Approximate values from a learned model for materials that may not exist.

ML-DFT-r2SCAN run on monoclinic Cu3SnTeS3 (space group Cm, No. 8) finished: spin-orbit-corrected formation energy per atom = -0.32 eV per atom
ML-DFT-r2SCAN run on BaTiPt3Se (space group R3m) finished: spin-orbit-corrected formation energy per atom = -0.95 eV per atom